{"compound": "BiAl0.5Sc0.5O3/AgTa0.25Nb0.75O3 on NaSbO3(001)", "method": "an ML model of a dielectric-dependent hybrid + spin-orbit coupling", "remark": "this method failed a lab check", "conduction band lineup (second layer measured from the first layer) [eV]": -1.0}